# Machine-learning estimates for materials that may not exist (not simulated directly)

ML-r2SCAN+rVV10 run on cubic AcH2(111) on hexagonal BeO(11-20) (remark: this method failed a lab check) finished: interface separation energy = 0.87 J/m^2
ML-r2SCAN+rVV10 run on Sb (elemental antimony) in R-3m, no. 166, magnesium dissolved at low concentration finished: E_sol relative to the pure solute element = 0.00 eV
ML-r2SCAN run on TbTe3 (terbium tritelluride) in Cmcm, no. 63 finished: elastic shear modulus = 22.7 GPa
ML-r2SCAN run on Al1 Fe8 Sc4 V2 in I4_1/a, no. 88 finished: elastic shear modulus = 58 GPa
ML-r2SCAN+rVV10 run on Hg1 Se2 Zn1 in I-42d, no. 122 (remark: without LO-TO splitting) finished: highest Γ-point phonon frequency = 216 cm⁻¹
ML-r2SCANh run on Ge1 O2 P2 Sm2 in P321, no. 150 finished: ε∞ = 7.62
ML-r2SCAN+rVV10 with HSE06 band edges run on Ca2GeSe4(100) [Pnma] with a cubic Co2MnAl(100) overlayer (remark: this method failed a lab check) finished: n-type SBH = 1.04 eV
an ML model of the study of a defect (r2SCAN+rVV10, against HSE06's band edges, with one trapped carrier's self-interaction removed) run on S2 Se1 Sr6 Te3 in C2/m, no. 12, S-on-Sr antisite (remark: further charges may be stable) finished: E_form (mid-gap Fermi level, growth conditions favoring the defect) = 2.58 eV
ML-r2SCAN+rVV10 run on Ge10 H16 N2 O4 in P-1, no. 2 (remark: without LO-TO splitting) finished: highest Γ-point phonon frequency = 3285 cm⁻¹
ML-HSE06 run on As4 Cs2 Ge1 O13 in P-1, no. 2 finished: predicted VBM–CBM gap = 5.00 eV
ML-r2SCAN+U run on Bi1 O5 Sr1 V1 in Pbca, no. 61 finished: conduction-band effective mass = 4.4 m₀
ML-r2SCAN run on Ca1 Mg3 Nb5 (001) in Pmma, no. 51 finished: r²SCAN adsorption energy of Cl = -2.55 eV
ML-r2SCAN run on In1 Rh1 Y4 (11-1) in C2/c, no. 15 finished: work function φ = 3.15 eV
ML-r2SCAN run on amorphous Cu63La25Ni12 (remark: a learned potential made the glass) finished: material density = 7.66 g/cm3
ML-r2SCAN run on glassy Si0.49Y0.23La0.21Al0.07O1.745 (remark: a learned potential made the glass) finished: predicted bandgap with tail states = 4.57 eV
ML-r2SCAN+rVV10 run on K16GeSn7Se8Te16 in Cm finished: predicted VBM–CBM gap = 1.30 eV
ML-r2SCAN+rVV10 with HSE06 band edges run on MoSSe monolayer (Se side down)/Ir(100) (remark: this method failed a lab check) finished: n-type SBH = 1.01 eV
ML-r2SCAN+rVV10 run on amorphous Zn47Ga39Co14 oxide (remark: a learned potential made the glass) finished: material density = 5.34 g/cm3
ML-r2SCAN+U run on Ca2Cu3O8 in P-1, (10-1) surface, from the bulk band edges finished: valence band maximum below the vacuum level = 5.80 eV
ML-r2SCAN+rVV10, averaged at 300 K run on Au1 Bi1 Mo2 O8 in C2/m, no. 12 finished: direction-averaged hole mass = 2.76 m₀
ML-r2SCAN run on C2 N4 Na1 Sc1 in Pbcn, no. 60 finished: ε∞ = 3.76
ML-r2SCAN run on Co10 La1 Sc1 in Pmmm, no. 47 finished: elastic shear modulus = 45.3 GPa
ML-r2SCAN+rVV10 with HSE06 band edges run on trigonal BeF2(10-11)/cubic CeO2(110) heterostructure finished: valence band lineup (BeF2 measured from CeO2) = -3.77 eV
ML-r2SCAN run on C4 Sc2 Zr1 (102) in P4/mmm, no. 123 finished: specific surface energy = 1.46 J/m^2
ML-r2SCAN+rVV10 run on tetragonal Hg2GeSe4(001) on cubic VH2(110) (remark: this method failed a lab check) finished: interface separation energy = 1.49 J/m^2
ML-HSE06 run on GeS2 in Fdd2, Ga on Ge's site (remark: further charges may be stable) finished: transition level ε(0/-1) measured from the VBM = 0.82 eV
ML-r2SCAN run on Cl4 Ra1 Zn1 in Pnna, no. 52 finished: conduction-band effective mass = 0.44 m₀
ML-r2SCAN, quasi-harmonic to first order run on Ca2 Co5 Cr3 Pd1 in Cm, no. 8 finished: direction-averaged linear expansion coefficient αL(300 K) computed with the r2SCAN functional = 13.2 10⁻⁶/K
ML-r2SCAN run on La8ScTi3Ru4O24 in P-1 finished: bulk modulus K = 183 GPa
ML-HSE06 run on Ga1 Mg2 S5 Sb1 (101) in Pnma, no. 62, from the bulk band edges finished: valence band maximum below the vacuum level = 6.02 eV
ML-r2SCAN run on glassy POxNy (O:N = 57:43) (remark: a learned potential made the glass) finished: total dielectric constant (electronic + ionic) = 6.13
ML-PBEsol run on Au1 W1 (100) in Fd-3m, no. 227 finished: work function φ = 4.79 eV